These calculated values have been blurred a little, so none is exact

Formula  System  Method  Remark  Result
monoclinic HfO2  nearest-neighbour pair of La at a site normally held by Hf and a single F interstitial  approximate HSE06  the host may rearrange around La_Hf–F_i(0); the host may rearrange around F_i(0); F_i can rearrange into a lower defect  fixed-charge binding energy for La_Hf(0) + F_i(0) → La_Hf–F_i(0) 2.52 eV
α-Al2O3  Zn on Al's site next to Zr on Al's site  approximate HSE06  -  pair binding energy at total charge 0 0.85 eV